Learned estimates of DFT results for materials that may not exist

At the ML-HSE06 level, BiGaCl6 (Fm-3m) shows a predicted smallest direct gap of 4.34 eV.
At the ML-r2SCAN level, HgGa4As4S (R3m) shows a largest frequency gap in the phonon band structure of 34 1/cm.
According to ML-r2SCAN+rVV10, K2GeTh2Bi6 (C2/m) has a valence band DOS mass of 1.97 m_e.
At the ML-r2SCAN+rVV10 level, ReIn15As16 (R-3m) shows an abs((N_↑ − N_↓)/(N_↑ + N_↓)) at EF of 11.9 %.
According to ML-HSE06, CsIO4 (I41/a) has a predicted minimum vertical band gap in the presence of SOC of 4.74 eV.
According to ML-r2SCAN, LaNiAgP2 (P4/nmm) has a bare Drude plasma energy of 3.21 eV.
According to ML-r2SCAN, Mg3LiAg2 (P-3m1) has an interband imaginary permittivity ε″ at 3 eV of 4.94.
At the ML-r2SCAN level, HfV2Au (P4mm) shows a formation energy E_f calculated with spin–orbit coupling (SOC) of -0.21 eV/atom.
At the ML-r2SCAN level, Sr3MgO4 (Cmmm) shows a DOS effective mass md* of the conduction band of 0.61 m_e.
At the ML-r2SCAN level, VP4 (C2/m) shows a universal anisotropy index (5G_V/GR + KV/KR − 6) of 0.57.
According to ML-r2SCAN+U+rVV10, the (100) surface of C2H7FeO8As (P21/c) has a predicted electronic band gap of the surface of 2.99 eV.
According to ML-r2SCAN, MoRh9Cu2 (P4/mmm) has a formation energy E_f calculated with spin–orbit coupling (SOC) of -0.04 eV/atom.